Machine-learning estimates (not calculations).

When trigonal V$_2$SnBaO$_8$ [P-3] (temperature: 300 K) is calculated with ML-DFT-r2SCAN, the median speed of heat-carrying phonons is 1.96 km s⁻¹. We ran ML-DFT-r2SCAN on monoclinic Sc$_2$S$_3$ [P2$_1$/m] (temperature: 300 K) and found that its median speed of heat-carrying phonons is 3.10 km s⁻¹. We ran ML-r²SCAN+rVV10 on GeSe [Pnma] (at 300 K) and found that its median speed of heat-carrying phonons is 1.69 km s⁻¹. When triclinic BSbTeSO [P1] (temperature: 300 K) is calculated with ML-r²SCAN+rVV10, the median speed of heat-carrying phonons is 1.98 km s⁻¹. When rhombohedral Sr$_4$C$_2$HBr [R-3m] (temperature: 300 K) is calculated with ML-DFT-r2SCAN, the median speed of heat-carrying phonons is 2.13 km s⁻¹. When monoclinic LaBa$_2$C$_2$N$_4$Cl$_3$ [Cc] (temperature: 300 K) is calculated with ML-DFT-r2SCAN, the median speed of heat-carrying phonons is 2.07 km s⁻¹. We ran ML-DFT-r2SCAN on triclinic SrSc$_2$V$_4$O$_{14}$ [P-1] (temperature: 300 K) and found that its median speed of heat-carrying phonons is 2.25 km s⁻¹. When Li2NiSiO4 [Pnma] (at 300 K) is calculated with ML-DFT-r2SCAN, the median speed of heat-carrying phonons is 3.83 km s⁻¹. When GaCo(BO3)2 [R-3] (at 300 K) is calculated with ML-r²SCAN+U, the median speed of heat-carrying phonons is 4.90 km s⁻¹. We ran ML-DFT-r2SCAN on tetragonal La$_2$CaS$_2$F$_4$ [I4/mmm] (temperature: 300 K) and found that its median speed of heat-carrying phonons is 2.84 km s⁻¹. We ran ML-DFT-r2SCAN on orthorhombic SrNa$_2$SiO$_4$ [Pmn2$_1$] (temperature: 300 K) and found that its median speed of heat-carrying phonons is 2.83 km s⁻¹. When FrAlH4 [I41/amd] (at 300 K) is calculated with ML-DFT-r2SCAN, the median speed of heat-carrying phonons is 1.57 km s⁻¹. We ran ML-DFT-r2SCAN on rhombohedral BaZrB$_2$O$_6$ [R-3] (temperature: 300 K) and found that its median speed of heat-carrying phonons is 2.51 km s⁻¹. When hexagonal CrRbI$_3$ [P6$_3$/mmc] (temperature: 300 K) is calculated with ML-r²SCAN+U+rVV10, the median speed of heat-carrying phonons is 1.24 km s⁻¹. We ran ML-DFT-r2SCAN on trigonal K$_2$TeO$_3$ [P-3] (temperature: 300 K) and found that its median speed of heat-carrying phonons is 1.96 km s⁻¹. We ran ML-r²SCAN+rVV10 on CuInGeSe4 [I-4] (at 300 K) and found that its median speed of heat-carrying phonons is 1.88 km s⁻¹. We ran ML-DFT-r2SCAN on rhombohedral SnCdO$_3$ [R-3] (temperature: 300 K) and found that its median speed of heat-carrying phonons is 2.76 km s⁻¹. We ran ML-DFT-r2SCAN on monoclinic FeP$_4$ [C2/m] (temperature: 300 K) and found that its median speed of heat-carrying phonons is 4.73 km s⁻¹. When SiSbP [Pm] (at 300 K) is calculated with ML-r²SCAN+rVV10, the median speed of heat-carrying phonons is 2.38 km s⁻¹. When tetragonal Bi$_2$YO$_4$I [P4/mmm] (temperature: 300 K) is calculated with ML-DFT-r2SCAN, the median speed of heat-carrying phonons is 2.04 km s⁻¹. When Pr3Y5O12 [I-43m] (at 300 K) is calculated with ML-DFT-r2SCAN, the median speed of heat-carrying phonons is 3.04 km s⁻¹. We ran ML-DFT-r2SCAN on stronadelphite (Sr$_5$P$_3$O$_{12}$F) (temperature: 300 K) and found that its median speed of heat-carrying phonons is 2.86 km s⁻¹. When monoclinic ScLa$_3$S$_6$ [P2$_1$/m] (temperature: 300 K) is calculated with ML-r²SCAN+rVV10, the median speed of heat-carrying phonons is 2.39 km s⁻¹. We ran ML-r²SCAN+U on orthorhombic VInMgO$_4$ [Pna2$_1$] (temperature: 300 K) and found that its median speed of heat-carrying phonons is 3.23 km s⁻¹.